Machine-learned estimates follow: all values approximate what the named method would give, and none is a calculation or measurement. Some random noise has been added.

Applied to the Co_i defect at the interface between alpha-FeSi2 and SiGe (001) (remark: an idealized interface), ML-r2SCAN meta-GGA gives the best-site segregation energy as about -1.92 eV.
Note that the ML-r²SCAN+rVV10 relaxed adhesion energy (work per area to split the interface, minimized over which surface keeps the impurity) for the Cd (0001)/Mo-terminated cubic perovskite-type SrMoO3 (001) boundary decorated with 2.1 fluorine atoms per square nanometre (remark: this method has passed no lab check, and failed one on pairs that react) is about 0.7 J m-2.
As for a nearest-neighbor W_Zn–Bᵢ pair in ZnTe, the binding energy for neutral pair from neutral constituents (energy released on pairing) with ML-HSE06 hybrid DFT comes out at about 2.6 eV.
For α-Ge containing an extra tungsten atom between lattice sites attached to a vacancy decorated with four N on adjacent substitutional sites (remark: all defects neutral), the ML-HSE06 hybrid DFT stepwise interstitial binding energy is 3.07 eV.
In the case of a F-on-O substitution adjacent to a Cu-on-Ti substitution (FO–CuTi) in antiferrodistortive strontium titanate, the E_bind (neutral pair from neutral constituents, energy cost of separating the pair) from ML-HSE06 hybrid DFT is about 3.49 eV.
Using ML-r2SCAN meta-GGA, we find that the segregation energy for germanium substituting for Si at an interface site in the ScCu/Si (001) stack (remark: an idealized interface) is about 0.4 eV.
